Estimates, from a fitted model

# ML-estimated band gap energy [eV]; ML-estimated thermal conductivity [W/mK]; ML-estimated formation enthalpy [eV/atom]
CsPb₀.₃₇Sn₀.₆₃I₃: 1.3, 0.301, -1.05
Cr₂MgO₁₁Rb₂: 2.0, 1.72, -1.65
CuGa0.07In0.93Te2: 1.0, 3.65, -0.33
ZnSn₀.₇₅Ti₀.₂₅O₃: 3.6, 3.03, -2.07
CdSe₀.₇Te₀.₃: 1.5, 3.06, -0.66
YSbO₄: 4.3, 5.6, -2.70
SrHgSe₂: 1.6, 0.64, -1.25
K1.9Rb0.1BaP2S6: 4.0, 0.89, -1.26